A fitted model's guesses

## monoclinic Bi2Ag3Cs3 in C2/m, #12, (010) facet, from the bulk band edges
ML-r2SCAN+rVV10 results
VBM depth below vacuum: 2.96 eV

## orthorhombic FeCoCs2S4 in Fddd, #70
ML-r2SCAN+rVV10 results
remark: without LO-TO splitting
ω_max(Γ): 391 cm⁻¹